Estimated by a model fitted to DFT

surrogate r2SCAN+rVV10 gives P4/mmm TiAl(101) on I-42d AgInSe2(101) (remark: this method failed a lab check: work of separation) a work of separation of 1.9 J/m².

surrogate r2SCAN+rVV10 gives V(110)/Rb2PtCl6(110) (remark: this method failed a lab check: work of separation) a work of separation of 2.06 J/m².

surrogate r2SCAN+rVV10 gives Zr(0001)/NbO(100) a work of separation of 4.14 J/m².

surrogate r2SCAN+rVV10 predicts that Ag2MoO4(110)/CaF2(110) has a work of separation of 0.6 J/m².